Machine-learning estimates

- TiZrOs [Cmcm], (101) surface: ML-r²SCAN E_vac − E_F 3.90 eV
- orthorhombic Mg₂Pd₂InGa (112) surface [Pmc2₁, no. 26]: ML-r²SCAN E_vac − E_F 4.11 eV
- Mn2Re3Si [P63/mmc], (10-11) surface: ML-r²SCAN E_vac − E_F 4.44 eV
- tetragonal Sc₅SiTe₄ (310) surface [I4/m, no. 87]: ML-r²SCAN E_vac − E_F 3.39 eV
- Sc3Fe2Ga6 [Pnma], (031) surface: ML-r²SCAN E_vac − E_F 4.01 eV
- BaCaHg2 [Fmm2], (101) surface: ML-r²SCAN E_vac − E_F 2.64 eV
- orthorhombic Ta₂Ge₃ (011) surface [Cmcm, no. 63]: ML-r²SCAN E_vac − E_F 4.56 eV
- Ca6Ag5 [C2/m], (100) surface: ML-r²SCAN E_vac − E_F 2.83 eV
- Li6Ba5As [P2/m], (121) surface: ML-r²SCAN E_vac − E_F 2.43 eV
- tetragonal Ni₂CuZn₃ (113) surface [P4/mmm, no. 123]: ML-r²SCAN E_vac − E_F 4.57 eV
- La3Ni6Al2 [Im-3m], (100) surface: ML-r²SCAN E_vac − E_F 2.80 eV
- orthorhombic tricobalt carbide (011) surface [Cmcm, no. 63]: ML-r²SCAN E_vac − E_F 4.62 eV
- AgMoO3 [Pm-3m], (100) surface: ML-r²SCAN E_vac − E_F 4.44 eV
- Hf3ZnN [Cmcm], (130) surface: ML-GGA-PBEsol E_vac − E_F 3.97 eV
- monoclinic NiCrSe₄ (100) surface [C2/m, no. 12]: ML-r2SCAN+rVV10 E_vac − E_F 5.73 eV
- TlSb2O6 [P42/mnm], (110) surface: ML-r²SCAN E_vac − E_F 6.02 eV
- YMg2 [Imma], (141) surface: ML-r²SCAN E_vac − E_F 3.46 eV
- Ca2Zn3Al5 [P-4m2], (112) surface: ML-r²SCAN E_vac − E_F 3.91 eV
- Ru3NiSb3 [Pnma], (101) surface: ML-r²SCAN E_vac − E_F 4.63 eV
- orthorhombic Cu₄AlSi (114) surface [Pnma, no. 62]: ML-RPBE E_vac − E_F 4.51 eV
- tetragonal CaTiNi₂ (001) surface [P4/mmm, no. 123]: ML-r²SCAN E_vac − E_F 2.32 eV
- orthorhombic Ho₆VO₁₂ (110) surface [Cmmm, no. 65]: ML-r²SCAN E_vac − E_F 5.23 eV
- monoclinic La₆Cu₁₁Pt₁₈Rh₁₀ (101̄) surface [C2/m, no. 12]: ML-r2SCAN+rVV10 E_vac − E_F 4.23 eV
- monoclinic CuHfAu₄ (112̄) surface [C2/m, no. 12]: ML-r²SCAN E_vac − E_F 4.68 eV
- monoclinic Sr₂PtIn₂ (001) surface [C2/m, no. 12]: ML-r²SCAN E_vac − E_F 3.06 eV
- orthorhombic nickel diantimonide (031) surface [Immm, no. 71]: ML-r2SCAN+rVV10 E_vac − E_F 4.59 eV
- orthorhombic Sc₂Cd₃In₃ (100) surface [Pmmm, no. 47]: ML-r²SCAN E_vac − E_F 4.04 eV
- tetragonal Hf₄TaC₄ (100) surface [I4/m, no. 87]: ML-GGA-PBEsol E_vac − E_F 3.49 eV
- orthorhombic Hf₂NbCo₂Ni (130) surface [Immm, no. 71]: ML-r²SCAN E_vac − E_F 4.01 eV
- tetragonal plutonium tetraboride (100) surface [P4/mbm, no. 127]: ML-r²SCAN E_vac − E_F 3.58 eV
- hexagonal LaAu₅ (303̄1) surface [P6/mmm, no. 191]: ML-r²SCAN E_vac − E_F 4.06 eV
- orthorhombic NbFePt₄ (010) surface [Cmmm, no. 65]: ML-r²SCAN E_vac − E_F 4.96 eV